Surrogate-model predictions for known or invented materials (not first-principles results):

ML-r2SCAN+rVV10 run on Rb₄Cs₃Ge₂I₆Cl₅ (C2/c, monoclinic) finished: mh* = 2.17 m0
ML-DFT-r2SCAN run on pyrochlore gadolinium stannate (remark: without LO-TO splitting) finished: maximum zone-center phonon frequency (no LO-TO splitting) = 731 cm⁻¹
ML-r2SCAN+rVV10 run on glassy H₆₃Si₃₇ (ρ = 1.691 g/cm³) (remark: a learned potential made the glass) finished: formation energy relative to the pure elements = 0.08 eV atom⁻¹
ML-DFT-r2SCAN run on amorphous SiO₂/HfO₂ gate stack with 75% U–25% Nb oxide dipole layer (remark: a learned potential made the glass; this method failed a lab check; the HfO2 is largely crystalline) finished: ΔVth = -0.248 V
ML-r2SCAN+rVV10 run on film of CdBr₂(0001) [P6₃mc] [4H polytype] on InP(111)B [F-43m] (remark: this method failed a lab check) finished: work of interfacial separation = 0.23 J/m2
ML-DD-RSH-CAM with spin-orbit coupling run on PrCsS₂ (P6₃/mmc, hexagonal) (remark: 4f levels left out) finished: estimated E_gap = 3.77 eV
ML-DFT-r2SCAN run on amorphous SiO₂/HfO₂ gate stack with 75% Bi–25% Gd oxide dipole layer (remark: a learned potential made the glass; this method failed a lab check; the HfO2 is largely crystalline) finished: ΔVth = -0.667 V
ML-r2SCAN+rVV10 run on ZrSeF₂ (P2/m, monoclinic), (001) facet finished: valence band maximum below the vacuum level = 6.67 eV
ML-r2SCAN+U run on SrCr4Cu5Ag3O18 (P2/m) finished: Drude plasma frequency = 0.69 eV
ML-DFT-r2SCAN run on Ta₂GaF₁₁ (Ibam, orthorhombic), (211) facet finished: valence band maximum below the vacuum level = 7.92 eV
ML-r2SCAN+rVV10 run on Ru(0001) on MgB2(10−11) (aluminium diboride structure) (remark: this method failed a lab check) finished: work of separation (WoS) = 3.87 J/m2
ML-HSE06 + SOC run on interface of Ge with AlₓGa₁₋ₓAs (x = 0.1875), strained to GaAs (001) (remark: this method failed a lab check) finished: Ev(first layer) - Ev(second layer) = 0.69 eV
ML-DFT-r2SCAN run on GaCsAs₂ (P2₁2₁2₁, orthorhombic) finished: isotope-pure κph at T = 300 K, averaged over directions (BTE, r2SCAN) = 1.19 W m-1 K-1
ML-DFT-r2SCAN run on Ni₂Pt₂Y (I4/mmm, tetragonal) finished: Drude plasma frequency = 4.21 eV
ML-r2SCAN+rVV10 run on glassy (Al₂O₃)₀.₃₅₃(Bi₂O₃)₀.₃₂₈(ZrO₂)₀.₃₁₉ (remark: a learned potential made the glass) finished: elastic modulus (E) = 85 GPa
ML-r2SCAN with HSE06 band edges run on BaNaP₃O₉ (P-1, triclinic), Ba self-interstitial, in the growth environment that most promotes this defect (remark: further charges may be stable) finished: E_form (EF at midgap) = 3.62 eV
ML-DFT-r2SCAN run on Hf₃La₂O₉ (P-3c1, trigonal), neutral La vacancy, La-rich chemical potentials finished: defect formation enthalpy ΔHf = 13.58 eV
ML-DFT-r2SCAN run on CuGaAlO4 (Imma), (110) surface finished: valence band maximum below the vacuum level = 5.62 eV
ML-HSE06 + SOC run on Ge/Al0.625Ga0.375As0.75Sb0.25 on In0.3125Ga0.6875As(001) (remark: this method failed a lab check) finished: Ec(second layer) - Ec(first layer) = 0.51 eV
an ML model of the study of adsorption in HSE06 (starting from r2SCAN's structures) run on Ba8P3N (C222), (201) surface finished: adsorption energy E_ads of H at the HSE06 level = -0.81 eV
ML-r2SCAN+rVV10 run on Mo3Ge (Pm-3n), (310) surface finished: work function Φ = 4.42 eV
ML-r2SCAN+rVV10 with HSE06 band edges run on BeAg₂SiSe₄ (I-4, tetragonal), Al on the Be site (remark: further charges may be stable) finished: trap level Et − Ev (0/+1) = 2.42 eV
ML-r2SCAN+rVV10 run on germanium selenide (GeSe) (P6₃mc, hexagonal) finished: average linear thermal expansion coefficient at 300 K = 11.3 ppm/K
ML-r2SCAN+rVV10 run on Lu4O5 (Pmc21) finished: ΔEf = -3.58 eV atom⁻¹